crystal  symmetry  functional  unsigned degree of spin polarisation at E_F [%]
Pd3RuGe2  Pmc21  ML-r²SCAN  0.9
Cr2Sc6N  P-3m1  ML-r²SCAN  0.7